Values estimated by a neural network for possibly hypothetical materials

a-Y$_{0.8}$Si$_{0.2}$O$_{1.16}$N$_{0.29}$ on top of single-layer WS$_2$
functional: ML-r2SCAN with hybrid band edges
remark: a learned potential made the glass; this method failed a lab check
conduction-edge offset (barrier for electrons): 2.83 eV

orthorhombic Ba$_4$TeSe$_2$S (Imma, No. 74)
functional: ML-r2SCAN and r2SCAN+rVV10
high-frequency relative permittivity: 4.90

Y2Mn2O5 (Cm)
functional: ML-r2SCAN+U
mean linear CTE at 300 K: 8.9 10⁻⁶/K

Lu3Al on amorphous Al2O3
functional: ML-DFT (r2SCAN)
remark: a learned potential made the glass; this method failed a lab check
effective workfunction Φ$_{eff}$: 3.43 eV

monoclinic Al$_4$(P$_2$S$_6$)$_3$ (C2, No. 5), Bi$_{\mathrm{S}}$, Δμ at the growth limit of lowest defect ΔH$_f$
functional: ML-r2SCAN+rVV10 with HSE06 band edges
remark: further charges may be stable
defect formation energy E^f for a mid-gap Fermi level: 2.01 eV

junction between β-Al$_{0.5}$In$_{0.25}$Ga$_{1.25}$O$_3$ and β-Al$_{0.75}$In$_{0.25}$GaO$_3$ on a (010) β-Al$_{0.5}$Ga$_{1.5}$O$_3$ substrate
functional: an ML model of a dielectric-dependent hybrid+SOC
remark: this method failed a lab check
VBO (β-Al$_{0.5}$In$_{0.25}$Ga$_{1.25}$O$_3$ − β-Al$_{0.75}$In$_{0.25}$GaO$_3$): 0.09 eV

hexagonal Cr$_2$TiTe (P6$_3$/mmc, No. 194)
functional: ML-DFT (r2SCAN)
mean linear CTE at 300 K: 15.9 10⁻⁶/K

monoclinic Sc$_2$O$_2$Te (10$\bar{1}$) surface (P2$_1$/m, No. 11)
functional: ML-DFT (r2SCAN)
E$_{vac}$ − E$_{VBM}$: 4.83 eV

Cmcm ScGe(010) on I-42m Cu2ZnGeS4(110)
functional: ML-r2SCAN+rVV10 with HSE06 band edges
remark: this method failed a lab check
Schottky barrier height for electrons: 0.63 eV

Bi2OSe2 (P4/nmm), neutral Se vacancy, Se-rich
functional: ML-r2SCAN+rVV10
energy of formation: 1.88 eV

W2AlB2 (Pmmn)
functional: ML-DFT (r2SCAN)
plasma frequency ω$_p$: 4.35 eV

junction between La$_{0.5}$Bi$_{0.5}$LuO$_3$ and SrHfO$_3$ on a (001) KTa$_{0.5}$Nb$_{0.5}$O$_3$ substrate
functional: an ML model of a dielectric-dependent hybrid+SOC
remark: this method failed a lab check
VBO (La$_{0.5}$Bi$_{0.5}$LuO$_3$ − SrHfO$_3$): 1.45 eV